Machine-learning estimates, not calculations

Crystal & System & Functional & Result \\
\hline
zincblende boron nitride & complex formed by manganese at an interstitial site and aluminum incorporated on the boron sublattice & surrogate HSE06 & binding energy (positive if they attract) (Al_B(0) + Mn_i(+3) → Al_B–Mn_i(+3)) 0.12 eV \\
beta-gallium oxide & complex formed by copper at an interstitial site and hafnium incorporated on the gallium sublattice & ML-estimated HSE06 & binding energy (positive if they attract) (between neutral defects) 0.9 eV \\